ML estimates for real and hypothetical materials

Calculations on amorphous Ni46Hf29Y25 oxide with ML-r2SCAN+rVV10 (remark: a learned potential made the glass) yield a formation energy of -3.0 eV/atom.
With ML-r2SCAN+rVV10, we obtain for a-Al-Sn-O (cation ratio Al:Sn = 52:48) (remark: a learned potential made the glass) a formation energy of -2.4 eV/atom.
With ML-r2SCAN+rVV10, we obtain for a-Si-La-Al-O (cation ratio Si:La:Al = 54:27:19) (remark: a learned potential made the glass) a formation energy of -3.3 eV/atom.
With ML-r2SCAN+rVV10, we obtain for a-Si-Ta-Ba-O (cation ratio Si:Ta:Ba = 57:31:12) (remark: a learned potential made the glass) a formation energy of -3.0 eV/atom.